Machine-learning estimates for materials that may not exist (not first-principles results):

crystal & space group & case & theory & remark & result \\
\hline
Ba6 K1 Na1 Nb2 S12 & R-3c & - & ML-r2SCAN+rVV10 & - & conduction-band effective mass 1.8 m_0 \\
Cu(001) on ScPO4(100) (zircon structure) & - & - & ML-r2SCAN+rVV10 with HSE06 band edges & - & electron Schottky barrier 2.0 eV \\
O12 P2 S1 Zr2 & R3 & - & ML-DFT (r2SCAN) & - & high-frequency dielectric constant ε_∞ 2.7 \\
a-Si0.68P0.32O2.16 & - & - & ML-DFT (r2SCAN) & a learned potential made the glass & static dielectric constant ε_0 4.2 \\
S1 Te2 Zn1 & P-421m & - & ML-r2SCAN and r2SCAN+rVV10 & - & high-frequency dielectric constant ε_∞ 10 \\
B4 Mo1 Rh1 & Pmmn & (0 1 2) facet & ML-DFT (r2SCAN) & - & E_surf 2.7 J/m^2 \\
PbTiO3/KNbO3 on BaTiO3(001) & - & - & an ML model of a dielectric-dependent hybrid with spin–orbit coupling & this method failed a lab check & conduction band step from PbTiO3 to KNbO3 -0.5 eV \\
Pd1 Se4 Sn1 Tl2 & I4/mcm & - & ML-HSE06, on the structure from r2SCAN & - & high-frequency dielectric constant (HSE06) 9 \\
Ga2 Ge3 Nb4 & P-3m1 & (0001) facet & ML-DFT (r2SCAN) & - & workfunction 4.8 eV \\
ML Sb2Te3 contacted by Zn(0001) & - & - & ML-r2SCAN+rVV10 & - & work per unit area to rigidly separate the interface 0.5 J/m^2 \\
Ge/In0.25Ga0.75As on InP(001) & - & - & ML-HSE06 with spin–orbit coupling & this method failed a lab check & valence band step from In0.25Ga0.75As to Ge 0.6 eV \\
Br6 Na2 Th1 & P42/mnm & (1 0 1) facet & ML-r2SCAN+rVV10 & - & ionization potential (IP) 7.2 eV \\